Approximate values from a learned model for materials that may not exist (not first-principles results):

Pnma PdGe(011) on F-43m TiNiSn(110), fit 2 / ML-r²SCAN+rVV10 with HSE06 band edges (remark: this method failed a lab check) / n-type Schottky barrier: 0.05 eV
R-3m PtCoO2(01-12) on I-42d AgInTe2(110) / ML-r²SCAN+rVV10 with HSE06 band edges (remark: this method failed a lab check) / n-type Schottky barrier: 0.15 eV